Estimates, from a fitted model

Table. ML-estimated E_g [eV].
Cu4La4K2S9 = 2.04
MnP2S4 = 2.36
SbBr = 1.12
Li0.2Na0.8BeAs = 1.61
AlTbP2O8 = 7.57
LiMn3Zn2O6 = 2.69
Sn0.1Ge0.9Se = 1.08
SnAg2BaTe4 = 0.88
K2OsF6 (space group Fm-3m) = 2.13
Nd3W0.4Mo0.6Cl3O6 = 3.20
RbSc(SeO4)2 (space group C2/m) = 4.77
Eu2GeTe2Se2 = 1.31
Zn1.56Cd1.44P2 = 1.00
CeCo0.04Mn0.96OSb = 0.60
CuGa0.68In0.32S2 = 2.02
Re3Mg4Ca2Sb4As7 = 0.53
Y2TbClO4 = 5.26
H2Mn = 2.95
Rb3Sn0.03Ge0.97Te3 = 1.76
NdCa3B3O9 = 6.21
SnBe4Se6 = 1.98
In0.5Al0.5Sb = 1.09
Al0.9In0.1N = 4.96
SnGe6Te10 = 0.71
Cu3Nb2PSe11 = 1.25
KBS1.38O0.62 (space group R-3c, No. 167) = 3.69
Ag2Fe2ZnSc2Se8 = 0.86
Cd0.31Zn0.69Se = 2.28
SnCrTe3 = 0.20
CoNbCa3O7 = 2.10
Eu0.14Na0.5GePb1.61S4 = 1.91
HoTeBr = 2.07